HfCoSb (110) in F-43m / ML-RPBE / RPBE adsorption energy of H -1.03 eV
CaLa₂Ir (0001) in R-3m / an ML model of the study of adsorption in HSE06+D4 (starting from r2SCAN's structures) / HSE06-D4 adsorption energy of CO -1.59 eV
ordered GdMo₀.₂₅W₀.₇₅ (110) in P4/mmm / ML-r²SCAN / adsorption energy E_ads of H at the r2SCAN level -1.05 eV
LiBa₃OsO₆ (01-12) in R-3c / ML-RPBE / RPBE adsorption energy of H -0.48 eV
Ba₂Ru₃O₈ (111) in C2/m / an ML model of the study of adsorption in HSE06 (starting from r2SCAN's structures) / CO adsorption energy (HSE06) -1.56 eV
CeIr₃Si₂ (10-11) in P6/mmm / ML-RPBE / RPBE adsorption energy of N -0.50 eV
TiRuH₃ (21-1) in Pm / ML-RPBE / RPBE adsorption energy of H -0.24 eV
Ag₂Ga₂O₃Se (101) in C2 / an ML model of the study of adsorption in HSE06 (starting from r2SCAN+rVV10's structures) / E_ad of H using HSE06 -0.42 eV